Task: estimate the ML-r2SCAN shifted to the HSE06 gap + SOC result for KZnSbTe3 (space group P2_1/m).
Answer: onset of direct absorption at 1 per μm 1.21 eV

Q: What does ML-r2SCAN shifted to the HSE06 gap give for Dion–Jacobson CsNdTa2O7 (space group P4/mmm)?
A: The onset of direct absorption at 1 per μm is 5.00 eV.

Task: estimate the ML-r2SCAN shifted to the HSE06 gap result for Rb3Ca2PdF9 (space group P-3m1).
Answer: onset of direct absorption at 1 per μm 4.59 eV

Task: estimate the ML-r2SCAN shifted to the HSE06 gap result for Cd2Y2Mg8O13 (space group Cm).
Answer: onset of direct absorption at 1 per μm 4.31 eV

Q: What does ML-r2SCAN shifted to the HSE06 gap give for SrTlIO6 (space group P-31c)?
A: The onset of direct absorption at 1 per μm is 3.93 eV.

Task: estimate the ML-r2SCAN+rVV10 shifted to the HSE06 gap result for K3Y3Mn2Ge4Br16F8 (space group P-1).
Answer: onset of direct absorption at 1 per μm 3.86 eV

Q: What does ML-r2SCAN+rVV10 shifted to the HSE06 gap give for C10H14Br2Ru (space group P-1)?
A: The onset of direct absorption at 1 per μm is 3.72 eV.

Task: estimate the ML-r2SCAN+U+rVV10 shifted to the HSE06 gap result for Ca8H16BO12 (space group Fmm2).
Answer: onset of direct absorption at 1 per μm 4.80 eV